TaMoN (space group P3m1), (11-20) surface
functional: ML-r²SCAN
surface energy per unit area: 2.7 J/m^2

HgH2SeBr2 (space group Cmc21), (010) facet
functional: ML-r2SCAN+rVV10
surface energy per unit area: 0.2 J/m^2